Estimates, from a fitted model

Each compound, then its ML-estimated energy gap [eV]
RhNaS2, 1.21
GeMnS4Tl2, 2.17
Ca3GeSb2Se9Tl2, 1.50
ZrHg3S1.8Cl6O0.2, 3.04
SrB2Te4, 1.52
EuErS3Au, 1.79
Ni2P1.32Bi0.68S5, 1.28
BiZn2TaO6, 2.90